Compound & Symmetry & Functional & Universal anisotropy index (5G_V/G$_{R}$ + K$_{V}$/K$_{R}$ − 6) \\
\hline
Y$_{4}$Pt$_{5}$Rh & C2/m & ML-r2SCAN meta-GGA & 0.62 \\